Estimated by a model fitted to DFT

| formula | method | remark | interfacial work of separation [J/m^2] |
|---|---|---|---|
| P6/mmm ScB₂(0001)/R3̄m RbLaO₂(0001) interface | ML-predicted r²SCAN+rVV10 | this method failed a lab check: work of separation | 0.8 |
| R-3m Sr3V2O8(0001) on R-3m GeSb2Te4(0001) | ML-predicted r²SCAN+rVV10 | - | 0.31 |
| Cmcm DyCl₃(001)/Pm3̄m ScF₃(100) interface | ML-predicted r²SCAN+rVV10 | - | 0.48 |
| Fm3̄m TbTe(100)/Pnma CuSbS₂(001) interface | ML-predicted r²SCAN+rVV10 | this method failed a lab check: work of separation | 1.16 |
| I4₁md NbP(001)/R3̄m LaCuO₂(112̄0) interface | ML-predicted r²SCAN+rVV10 | this method failed a lab check: work of separation | 2.36 |
| Fm3̄m Co(111)/Pm3̄m BaNbO₃(111) interface | ML-predicted r²SCAN+rVV10 | - | 3.15 |
| Fm3̄m Pd(111)/Pmmn Cu₃Al(100) interface | ML-predicted r²SCAN+rVV10 | - | 4.01 |
| R3̄ CrI₃(0001)/P2/c ZnWO₄(110) interface | ML-predicted r²SCAN+rVV10 | - | 0.35 |